Calculated results with some random noise added

approximate HSE06 predicts that the first-neighbour pair formed by substitutional Li on the Ga site and Mn occupying one Ga site in hexagonal GaN has a stabilization energy of the pair in Li_Ga(-2) + Mn_Ga(-1) → Li_Ga–Mn_Ga(-3) of -0.6 eV.